Estimates for ideal, clean interfaces

Q: What does ML-predicted r²SCAN+rVV10 give for P63/mmc Be(0001) on Pm-3m TiRe(111)?
A: The work of separation (WoS) is 4.69 J/m2.

Q: What does ML-predicted r²SCAN+rVV10 give for a Fd3̄m C(100)/Pnma GdAlO₃(001) junction?
A: The work of separation (WoS) is 2.16 J/m2.

Q: What does ML-predicted r²SCAN+rVV10 give for a P6₄22 TaSi₂(101̄0)/Fm3̄m Li₂Te(110) junction (remark: this method failed a lab check: work of separation)?
A: The work of separation (WoS) is 1.17 J/m2.

Q: What does ML-predicted r²SCAN+rVV10 give for a P3₁21 Se(101̄0)/P6₃/mmc CuScO₂(112̄0) junction?
A: The work of separation (WoS) is 0.56 J/m2.

Task: estimate the ML-predicted r²SCAN+rVV10 result for an I4₁/amd YSi₂(001)/Fm3̄m PaAs(100) junction.
Answer: work of separation (WoS) 1.79 J/m2

Task: estimate the ML-predicted r²SCAN+rVV10 result for a P6₃mc AlN(112̄0)/P4₂/mnm MnF₂(100) junction.
Answer: work of separation (WoS) 1.77 J/m2

Q: What does ML-predicted r²SCAN+rVV10 give for a Fm3̄m HfO₂(111)/P3̄m1 BaMg₂Sb₂(101̄1) junction?
A: The work of separation (WoS) is 0.69 J/m2.

Q: What does ML-predicted r²SCAN+rVV10 give for Pd(111) on NbN(110) (rock salt structure) (remark: this method has passed no lab check, and failed one on pairs that react)?
A: The interfacial cleavage energy is 3.9 J/m2.

Q: What does ML-predicted r²SCAN+rVV10 give for Fd-3m PrPt2(100) on Pm-3m LaMg(100)?
A: The work of separation (WoS) is 3.03 J/m2.

Q: What does ML-predicted r²SCAN+rVV10 give for a P6₃/mmc Er(101̄1)/P6̄m2 TaN(101̄0) junction?
A: The work of separation (WoS) is 3.5 J/m2.

Task: estimate the ML-predicted r²SCAN+rVV10 result for a R3̄m GeSb₂Te₄(0001)/Fm3̄m SrO(100) junction.
Answer: work of separation (WoS) 0.36 J/m2

Task: estimate the ML-predicted r²SCAN+rVV10 result for a R3̄m MgAl₂Se₄(0001)/R3̄m Ba₂NF(0001) junction.
Answer: work of separation (WoS) 0.45 J/m2

Task: estimate the ML-predicted r²SCAN+rVV10 result for the MnP-type NiGe(011)/NiAl(110) interface (remark: this method has passed no lab check, and failed one on pairs that react).
Answer: interfacial cleavage energy 2.55 J/m2

Q: What does ML-predicted r²SCAN+rVV10 give for a Pm3̄m YAg(100)/Fd3̄m HfW₂(110) junction?
A: The work of separation (WoS) is 3.66 J/m2.

Q: What does ML-predicted r²SCAN+rVV10 give for an Im3̄m Fe(100)/Pbcn FeAl₃Si₂(001) junction?
A: The work of separation (WoS) is 4.17 J/m2.

Q: What does ML-predicted r²SCAN+rVV10 give for a Cmcm ScSi(010)/Fm3̄m Ag(100) junction?
A: The work of separation (WoS) is 1.87 J/m2.